According to ML-r2SCAN, tetragonal Ca2TiRuO6 [P4/mmm] has an energy by which FM order is favored over the best competing order of 5 meV per magnetic atom. According to ML-r2SCAN+U, tetragonal Ba2LaReO6 [I4/m] has an energy by which FM order is favored over the best competing order of -8 meV per magnetic atom. At the ML-r2SCAN level, triclinic Gd8V7O24 [P-1] shows an energy by which FM order is favored over the best competing order of -5 meV per magnetic atom. According to ML-r2SCAN, rhombohedral Y6TiAl5Cu6 [R-3m] has an energy by which FM order is favored over the best competing order of -2 meV per magnetic atom. According to ML-r2SCAN+rVV10, monoclinic Cr2TeTaSe6 [P21/m] has an energy by which FM order is favored over the best competing order of -1 meV per magnetic atom. According to ML-r2SCAN, orthorhombic Sn2Mo6RuN12 [Pmmn] has an energy by which FM order is favored over the best competing order of -7 meV per magnetic atom. At the ML-r2SCAN level, triclinic Cr3Pt2 [P-1] shows an energy by which FM order is favored over the best competing order of -301 meV per magnetic atom. At the ML-r2SCAN+rVV10 level, monoclinic CrMnS5 [P21/m] shows an energy by which FM order is favored over the best competing order of -5 meV per magnetic atom.